Co (space group Im-3m), dilute Ca solute; ML-r2SCAN; E_sol relative to the pure solute element: 2.89 eV
Hf (hafnium) (space group #225), molybdenum dissolved at low concentration; ML-r2SCAN; E_sol relative to the pure solute element: 0.85 eV
Cs (cesium) (space group #227), phosphorus dissolved at low concentration; ML-r2SCAN; E_sol relative to the pure solute element: 0.03 eV
Sb (antimony) (space group #166), niobium dissolved at low concentration; ML-r2SCAN+rVV10; E_sol relative to the pure solute element: 1.64 eV